This document contains no calculations or measurements, only machine-learned estimates of what each named method would give. Some random noise has been added.

If estimated HSE06 is used for the complex formed when Zr at an interstitial site joins a vacancy whose nearest neighbours include four Ge in Si (Fd-3m), the resulting capture energy (drop in energy on adding one neutral interstitial to the neutral cluster) is 3.1 eV.
At the estimated HSE06 level, the complex binding energy (sum of the two neutral formation energies minus that of the neutral pair) for Zn at a site normally held by Si paired with one Ta atom in an interstitial position at nearest-neighbour distance in Si3N4 (P63/m) is 5.30 eV.
Estimated HSE06 puts the complex binding energy (sum of the two neutral formation energies minus that of the neutral pair) for interstitial B as a nearest neighbour of substitutional Br on the N site in bulk hexagonal BN at about 5.1 eV.
Estimated r2SCAN puts the relaxed interfacial work of separation for the Au(001)-on-bixbyite-type In2O3(110) interface carrying 5.5 atoms/nm² of Si (remark: not checked against measurements) at 1.2 J/m2.
Using estimated r2SCAN, we find that the interfacial work of separation for the Zr(0001)/Hf-ended aluminium diboride-type HfB2(0001) interface with Mg impurities at 1.7e14 cm⁻² (remark: not checked against measurements) is 3.3 J/m2.
